Output of a DFT surrogate for real and hypothetical materials (not simulated directly)

Compound & Space group & Case & Method & Remark & Result \\
\hline
Ge dissolved in Pd at 450 K & - & - & ML-r2SCAN meta-GGA & - & free energy of segregation to grain boundaries -0.62 eV \\
Ta (110)/corundum-type In$_{2}$O$_{3}$ (0001) interface & - & - & ML-r2SCAN+rVV10 with HSE06 band edges & - & electron barrier -0.74 eV \\
Hf$_{2}$SnW$_{4}$O$_{16}$(010) slab & Pmn2$_{1}$, No. 31 & - & ML-r2SCAN+rVV10 & - & ionization potential 5.44 eV \\
Sb & R-3m & dilute W solute & ML-r2SCAN+rVV10 & - & heat of solution from its element 3.23 eV \\
MgInSn$_{2}$Se$_{5}$(100) slab & Cmc2$_{1}$, No. 36 & - & ML-r2SCAN+rVV10 & - & surface energy 0.37 J/m2 \\
Ca$_{3}$CuSi$_{2}$Ni$_{24}$ & R$\bar{3}$m, No. 166 & - & ML-r2SCAN meta-GGA & - & formation energy -0.14 eV/atom \\
SrSiO$_{3}$ (100) covered by tetragonal GeO$_{2}$ (100), fit 3 & - & - & ML-r2SCAN+rVV10 & this method failed a lab check & work of separation 0.63 J/m² \\
NdNiLu5O10 & P21/c & - & ML-r2SCAN+U & - & bulk modulus 157 GPa \\
LaLu$_{2}$ScTe$_{6}$(041) slab & Cmc2$_{1}$, No. 36 & - & ML-r2SCAN meta-GGA & - & ionization potential 5.34 eV \\
In0.1875Al0.25Ga0.5625P/In0.625Al0.0625Ga0.3125As0.625P0.375 on GaAs0.125P0.875(110) & - & - & ML-HSE06 with spin–orbit coupling & this method failed a lab check & hole barrier from the first layer into the second -0.79 eV \\
Pt$_{3}$AlGe$_{2}$ & Pnma, No. 62 & Pt vacancy diffusion, path: the easiest & ML-r2SCAN on a learned potential's paths & - & migration barrier 1.70 eV \\
Na$_{3}$GdCl$_{6}$ & R$\bar{3}$, No. 148 & - & ML-r2SCAN+rVV10 & - & estimated band gap 4.39 eV \\
diamond (100)/LaZn$_{5}$ interface & - & - & ML-r2SCAN with HSE06 band edges & this method failed a lab check & electron barrier 4.39 eV \\
Cu$_{6}$PbSn & Pmm2, No. 25 & - & ML-r2SCAN meta-GGA & - & formation energy 0.09 eV/atom \\
CsNa$_{2}$TlF$_{6}$ & R3, No. 146 & - & ML-HSE06 hybrid DFT & - & electronic permittivity 2.13 \\
Y$_{2}$BiFeO$_{7}$ & C2/c, No. 15 & 300 K & ML-r2SCAN+U & - & isotopically pure lattice thermal conductivity 2.68 W/(m K) \\
Ga$_{4}$Cu$_{3}$Ge$_{5}$(021) slab & Cmmm, No. 65 & - & ML-r2SCAN+rVV10 & - & work function 4.55 eV \\
Cd3GeO & Imma & - & ML-HSE06 hybrid DFT & - & estimated band gap 0.00 eV \\
BeCoO$_{2}$F$_{6}$ & P3$_{1}$, No. 144 & - & ML-HSE06 hybrid DFT & - & estimated band gap 2.60 eV \\
amorphous SiO2/HfO2 with an oxide layer of 75% Dy and 25% C & - & - & ML-r2SCAN meta-GGA & a learned potential made the glass; this method failed a lab check; the HfO2 is largely crystalline & threshold shift -0.379 V \\
NaLuSe2 & I-42d & Se on Lu's site & ML-r2SCAN with HSE06 band edges & further charges may be stable & transition level above valence band (0/-1) 1.34 eV \\
InTe3IrPt & Pm & - & ML-r2SCAN+rVV10 & - & shear modulus 40.0 GPa \\
Cs$_{2}$ZrCl$_{6}$ (110) on a ScAlN$_{2}$ (110) [wurtzite (10-10)] substrate & - & - & ML-r2SCAN+rVV10 with HSE06 band edges & - & valence offset (film less substrate) -2.99 eV \\
NiMo$_{7}$F$_{48}$ & Immm, No. 71 & - & ML-HSE06+D3 & - & estimated band gap 2.64 eV \\
Be3Te2S & Cc & F on S's site & ML-r2SCAN+rVV10 with HSE06 band edges & further charges may be stable & transition level above valence band (+1/0) 2.13 eV \\
Hf$_{3}$Ru electrode on a-HfO$_{2}$, with 7 O/nm² at the interface & - & - & ML-r2SCAN meta-GGA & a learned potential made the glass & unrelaxed work of separation 3.58 J/m² \\
glassy Te$_{0.73}$Sr$_{0.27}$O$_{1.73}$ & - & - & ML-r2SCAN meta-GGA & a learned potential made the glass & formation energy -1.83 eV/atom \\
RuZn$_{2}$Sb & P$\bar{3}$m1, No. 164 & - & ML-r2SCAN+rVV10 & - & formation energy -0.07 eV/atom \\
Ba$_{2}$Mg$_{2}$In$_{4}$Ir & P31m, No. 157 & - & ML-r2SCAN meta-GGA & - & formation energy -0.40 eV/atom \\
SrSi$_{2}$O$_{5}$ & Cmce, No. 64 & - & ML-HSEsol & without LO-TO splitting & highest zone-center phonon 1095 cm-1 \\
Ta$_{3}$NbZr$_{4}$Zn$_{8}$Sb$_{8}$ & Pmmm, No. 47 & - & ML-r2SCAN meta-GGA & - & bulk modulus 110 GPa \\
In4As3P & Pmm2 & O on P's site & ML-r2SCAN+rVV10 with HSE06 band edges & further charges may be stable & transition level above valence band (+1/0) 0.63 eV \\